Values estimated by a neural network for known or invented materials (not first-principles results).

crystal; space group; method; reflectance (λ = 550 nm) [%]
Zr2NiCu; P4/mmm; ML-r2SCAN meta-GGA; 45.3